Surrogate-model predictions

Within ML-predicted r2SCAN+rVV10, a film of Zr$_{5}$Te$_{4}$(110) on ScGe$_{2}$(010) is found to have a work of separation of 1.5 J/m².
Pt(111) in contact with RuB$_{2}$(110) (ruthenium diboride type) was studied in ML-predicted r2SCAN+rVV10 (remark: this method has passed no lab check, and failed one on pairs that react), where its work of separation equals 4.3 J/m².
Within ML-predicted r2SCAN+rVV10, a film of MgPd(110) on KSmS$_{2}$(10-14) (remark: this method failed a lab check: work of separation) is found to have a work of separation of 0.9 J/m².
Within ML-predicted r2SCAN+rVV10, a film of Ir(110) on CrB$_{4}$(101) is found to have a work of separation of 4.6 J/m².
Fm-3m HoS(100) on F-43m SiC(100) was studied in ML-predicted r2SCAN+rVV10 (remark: this method failed a lab check: work of separation), where its work of separation equals 2.5 J/m².
a film of Ti$_{5}$Si$_{4}$(101) on RhSi(110) was studied in ML-predicted r2SCAN+rVV10, where its work of separation equals 3.5 J/m².
a film of YH$_{2}$(111) on NbIr(101) was studied in ML-predicted r2SCAN+rVV10, where its work of separation equals 2.6 J/m².
Within ML-predicted r2SCAN+rVV10, a film of Fe$_{4}$N(100) on Zr$_{3}$Si(100) is found to have a work of separation of 3.7 J/m².
Within ML-predicted r2SCAN+rVV10, a film of body-centered cubic W(110) on VTc(110) is found to have a work of separation of 5.9 J/m².
Within ML-predicted r2SCAN+rVV10, a film of MoB$_{2}$(10-14) on PbTe(111) (remark: this method failed a lab check: work of separation) is found to have a work of separation of 1.2 J/m².
Within ML-predicted r2SCAN+rVV10, I41/amd Zr9S2(001) on R-3m PdCoO2(01-15) is found to have a work of separation of 4.9 J/m².
Within ML-predicted r2SCAN+rVV10, a film of TaGe$_{2}$(10-11) on Pt$_{2}$Te$_{3}$(0001) is found to have a work of separation of 0.9 J/m².
Within ML-predicted r2SCAN+rVV10, a film of Ag$_{3}$Sn(001) on YSb(100) is found to have a work of separation of 1 J/m².
Pm-3m ScRh3(110) on Fm-3m LiI(100) was studied in ML-predicted r2SCAN+rVV10 (remark: this method failed a lab check: work of separation), where its work of separation equals 1 J/m².
Within ML-predicted r2SCAN+rVV10, R-3c Ti2O3(0001) on Fm-3m Pd(111) is found to have a work of separation of 3.3 J/m².
Within ML-predicted r2SCAN+rVV10, a film of ScAs(100) on YPt$_{2}$(111) is found to have a work of separation of 2.1 J/m².
Within ML-predicted r2SCAN+rVV10, a film of Au(111) on ScAlO$_{3}$(100) (remark: this method failed a lab check: work of separation) is found to have a work of separation of 0.9 J/m².
Within ML-predicted r2SCAN+rVV10, Pm-3m Ti3InN(100) on Fd-3m LiZn(100) is found to have a work of separation of 3 J/m².
Within ML-predicted r2SCAN+rVV10, Pm-3m TmMg(100) on Fm-3m Yb(110) is found to have a work of separation of 1.9 J/m².
a film of NbAs(001) on Cr$_{2}$AlC(0001) was studied in ML-predicted r2SCAN+rVV10, where its work of separation equals 5.1 J/m².
a film of Ti$_{2}$GaC(0001) on 6H SiC(0001)B was studied in ML-predicted r2SCAN+rVV10 (remark: this method failed a lab check: work of separation), where its work of separation equals 6.4 J/m².
Within ML-predicted r2SCAN+rVV10, a film of AgAlSe$_{2}$(101) on CuRhO$_{2}$(01-12) is found to have a work of separation of 1.7 J/m².
a film of TaRu(110) on MgMoO$_{4}$(110) was studied in ML-predicted r2SCAN+rVV10 (remark: this method failed a lab check: work of separation), where its work of separation equals 1.8 J/m².
a film of Ir$_{3}$Si$_{4}$(100) on TlCl(110) was studied in ML-predicted r2SCAN+rVV10 (remark: this method failed a lab check: work of separation), where its work of separation equals 0.8 J/m².
a film of Pt$_{2}$Si(112) on PdTe(10-10) was studied in ML-predicted r2SCAN+rVV10, where its work of separation equals 1.9 J/m².
a film of BiOBr(001) on RbN$_{3}$(001) was studied in ML-predicted r2SCAN+rVV10, where its work of separation equals 0.2 J/m².
Within ML-predicted r2SCAN+rVV10, Cmcm BaPdS2(010) on P63/mmc InGaO3(0001) is found to have a work of separation of 0.8 J/m².
Within ML-predicted r2SCAN+rVV10, a film of LiH(100) on Ag$_{2}$SiS$_{3}$(001) is found to have a work of separation of 0.5 J/m².
α-CdP₂ (100) on rhombohedral BaSnF₆ (10-10) was studied in ML-predicted r2SCAN+rVV10, where its work of separation equals 0.3 J/m².
Fm-3m LaMg3(100) on Pm-3m ScRh3(110) was studied in ML-predicted r2SCAN+rVV10, where its work of separation equals 3.9 J/m².
a film of TaN(10-11) [P-6m2] on WC(10-10) was studied in ML-predicted r2SCAN+rVV10, where its work of separation equals 5.3 J/m².
Pnma PtSi(101) on P4/mmm FePt(001) was studied in ML-predicted r2SCAN+rVV10, where its work of separation equals 3.7 J/m².